Approximate values: calculated results with some random noise added.

Result for SrTiO₃(100) (Pm3̄m) on top of NdOCl(001) (P4/nmm) (remark: 4f levels left out), approximate r²SCAN+rVV10 with HSE06 band edges level, barrier height for electrons going from NdOCl to SrTiO₃: about -1.44 eV.
If you need the barrier height for electrons going from HfO₂ to Ta₂O₅ for Ta₂O₅(100) (C2/c) on top of HfO₂(110) (Fm3̄m), approximate r²SCAN+rVV10 with HSE06 band edges gives -0.7 eV.
The approximate r²SCAN+rVV10 with HSE06 band edges number for the barrier height for electrons going from BaSnO₃ to Se of P3121 Se(10-10) on Pm-3m BaSnO3(100) is about 0.60 eV.
With approximate r²SCAN+rVV10 with HSE06 band edges, the barrier height for electrons going from ThOS to ThCl₄ for I41/amd ThCl4(001) on P4/nmm ThOS(001) is about 1.73 eV.
The barrier height for electrons going from SrTa₂O₆ to NdScO₃ for Pnma NdScO3(100) on Pnma SrTa2O6(100) (remark: 4f levels left out), according to approximate r²SCAN+rVV10 with HSE06 band edges, is about 1.43 eV.
